| crystal | method | remark | work of separation [J/m²] |
|---|---|---|---|
| film of LaMg₂ (110) (Fd3̄m) on CuGaS₂ (101) (I4̄2d) | ML-r2SCAN+rVV10 | this method failed a lab check | 2.07 |
| film of Fe (110) (Im3̄m) on Al₄CO₄ (010) (Cmc2₁) | ML-r2SCAN+rVV10 | this method failed a lab check | 1.64 |
| film of Ca₂Sn (101) (Pnma) on PtSb (101̄0) (P6₃/mmc) | ML-r2SCAN+rVV10 | this method failed a lab check | 1.77 |
| film of SrGa₂Te₄ (010) (Cccm) on SrN₂O₆ (111) (Pa3̄) | ML-r2SCAN+rVV10 | this method failed a lab check | 0.29 |